Estimates for ideal, clean interfaces

{"compound": "silver(110) [Fm-3m]/Hf5Al3N(10-11) [P6_3/mcm] interface", "method": "ML-r²SCAN+rVV10", "work of separation [J/m²]": 2.72}
{"compound": "hafnium digermanide (010) [Cmcm]/TaNi2(110) [I4/mmm] interface", "method": "ML-r²SCAN+rVV10", "work of separation [J/m²]": 3.86}
{"compound": "C2/c Pd5B2(201) on Pm-3m TbZn(110)", "method": "ML-r²SCAN+rVV10", "work of separation [J/m²]": 3.32}
{"compound": "rhodium(111) [Fm-3m]/tungsten ditelluride (001) [Pmn2_1] interface", "method": "ML-r²SCAN+rVV10", "work of separation [J/m²]": 1.67}